compound & space group & theory & elastic constant (C13) [GPa] \\
\hline
Ca3Zr2MgN6 & C2/m, #12 & ML-r²SCAN & 78 \\
La5Ga2 & Ibam & ML-r²SCAN & 29 \\
LiGdP2O7 & P21, #4 & ML-r²SCAN & 48 \\
ThRhPt6 & R3m, #160 & ML-r²SCAN & 158 \\
CeAuAl4Ge2 & I4mm, #107 & ML-r²SCAN & 59 \\
YTi5Bi4 & C2/m, #12 & ML-r²SCAN & 41 \\
Pd2Fe4Ga2C & P4/mmm & ML-r²SCAN & 126 \\
Be4Zn3In & I4/mmm, #139 & ML-r²SCAN & 69 \\
CdPdF6 & R-3, #148 & ML-r²SCAN & 32 \\
BeGaAsTe & R3m & ML-r²SCAN+rVV10 & 32 \\
Mn7B & I4/mmm & ML-r²SCAN & 53 \\
MgPaCu2 & P4/mmm, #123 & ML-r²SCAN & 71 \\
Y2O(SiN2)2 & C2/c, #15 & ML-r²SCAN & 102 \\
Mg3Si4Al2 & C2/m, #12 & ML-r²SCAN & 42 \\
HfMg8AlZn5Ag5 & P4/mmm, #123 & ML-r²SCAN & 64 \\
Ba2PdCu & P63/mmc, #194 & ML-r²SCAN+rVV10 & 6 \\
Na2C & P21/m & ML-r²SCAN & 6 \\
Sr3Pt2Sn4 & C2/m, #12 & ML-r²SCAN & 32 \\
Ti2MnAl & P4/mmm, #123 & ML-r²SCAN & 105 \\
Y2Au4ZnAl3 & P-4m2, #115 & ML-r²SCAN & 99 \\
HfMoPd6 & P21/c, #14 & ML-r²SCAN & 142 \\
K2PoSi6O15 & P-1, #2 & ML-r²SCAN & 23 \\
Sr4AuCu & P4/mmm & ML-r²SCAN & 17 \\
Nb3NiSi3 & C2/m & ML-r²SCAN & 128 \\